triclinic Bi4Cu3V2O14 (space group P-1) was studied in ML-DFT-HSE06, where its electronic permittivity equals 4.84.
Sc3In5O12 (space group Ia-3d) was studied in ML-DFT-r2SCAN, where its electronic permittivity by r2SCAN equals 4.53.